At the ML-r2SCAN level, Mn at infinite dilution in metallic silver (Ag) shows an enthalpy of solution from the pure element of 0.21 eV.